Estimated by a model fitted to DFT

surrogate HSE06 run on polar orthorhombic HfO2, Zr on Hf's site next to interstitial Cr finished: complex binding energy, Zr_Hf(0) + Cr_i(+3) → Zr_Hf–Cr_i(+3) = 0.05 eV
ML-estimated HSE06 run on InGaZnO4 (P2/m), single Sn atom replacing In in the first coordination shell of P substituting for Zn, an ordered alloy finished: energy released by the reaction P_Zn(+1) + Sn_In(+1) → P_Zn–Sn_In(+2) = -0.27 eV
ML-predicted HSE06 run on C (Fd-3m), nearest-neighbour configuration of substitutional Ga on the C site and one Ga atom in place of a host C atom finished: binding energy of the pair in charge state -1 = 0.09 eV
estimated HSE06 run on wurtzite GaN (P63mc), O on N's site next to interstitial Be finished: pair binding energy at total charge +1 = 0.04 eV
ML-HSE06 run on beta-Si3N4, Hf on Si's site next to K on Si's site finished: binding energy (positive if they attract) (Fermi level at mid-gap) = 0.43 eV
ML-predicted HSE06 run on 4H-SiC, interstitial F beside Lu on the Si site finished: charge-conserving binding energy for Lu_Si(-1) + F_i(+1) → Lu_Si–F_i(0) = 1.55 eV
ML-estimated HSE06 run on hexagonal La2O3, Ba on La's site next to Li on La's site finished: binding energy (positive if they attract) (Ba_La(-1) + Li_La(0) → Ba_La–Li_La(-1)) = 0.63 eV
ML-predicted HSE06 run on θ-Al2O3 (C2/m), Y in place of one Al atom beside S in place of one O atom finished: binding energy in the neutral charge state = 0.06 eV
surrogate HSE06 run on α-quartz SiO2, P on Si's site next to interstitial K finished: binding energy with pair and constituents neutral = 3.98 eV
ML-predicted HSE06 run on 2H-MoS2 (P63/mmc), As_S-F_i pair finished: binding energy with the Fermi level at the valence band's top = 0.34 eV
ML-estimated HSE06 run on cubic BN, complex of an Al_B substitution and Mn substituting for B finished: pair binding energy for a Fermi level at mid-gap = 0.14 eV
ML-HSE06 run on zinc-blende SiGe, F substituting for Ge paired with one H atom in an interstitial position at nearest-neighbour distance, an ordered alloy finished: binding energy for E_F pinned at the valence band's top = 1.46 eV
ML-estimated HSE06 run on rutile GeO2 (P42/mnm), Cl_i-Li_i complex finished: equilibrium binding energy at the valence band's top = -0.2 eV
ML-HSE06 run on rhombohedral LaAlO3, complex of a carbon atom occupying an aluminum site and strontium replacing an aluminum atom finished: binding energy (positive if they attract) (C_Al(-1) + Sr_Al(-1) → C_Al–Sr_Al(-2)) = 0.4 eV
ML-predicted HSE06 run on hafnon, HfSiO4, Mg_Hf-V_Si complex finished: complex binding energy, Mg_Hf(0) + v_Si(0) → Mg_Hf–v_Si(0) = 1.5 eV
surrogate HSE06 run on wurtzite BeO (P63mc), first-neighbour pair formed by Ge on the Be sublattice and In at a site normally held by Be finished: binding energy with pair and constituents neutral = 0.77 eV
ML-predicted HSE06 run on sphalerite (ZnS), complex of substitutional Be on the Zn sublattice and Y on the Zn site finished: neutral binding energy = 0.27 eV
surrogate HSE06 run on bulk 2H-WSe2, W_Se substitutional defect as a nearest neighbour of the Zn_W substitutional defect finished: binding energy (positive if they attract) (W_Se(0) + Zn_W(0) + h⁺ → W_Se–Zn_W(+1)) = 0.63 eV
ML-estimated HSE06 run on diamond-cubic Ge (Fd-3m), As_Ge-Cl_i pair finished: binding energy for all-neutral constituents = 0.62 eV
estimated HSE06 run on wurtzite ZnO (P63mc), complex of the N_O substitutional defect and Ge occupying one Zn site at nearest-neighbour separation finished: energy released by the reaction Ge_Zn(+2) + N_O(-1) → Ge_Zn–N_O(+1) = 1.9 eV
surrogate HSE06 run on wurtzite AlN, single As atom replacing N directly beside a single N vacancy finished: charge-neutral pair binding energy = 0.94 eV
ML-HSE06 run on zinc-blende InP, C_In substitutional defect and Sn at a site normally held by In side by side finished: neutral-state association energy = 0.53 eV
estimated HSE06 run on orthorhombic Si2N2O, C on O's site next to Sr on Si's site finished: energy lowering upon pairing, C_O(+1) + Sr_Si(0) → C_O–Sr_Si(+1) = 3.1 eV
ML-HSE06 run on bixbyite Y2O3, nearest-neighbour pair of the Fe_Y substitutional defect and one C atom in place of a host Y atom finished: binding energy of the pair in charge state +4 = 0.18 eV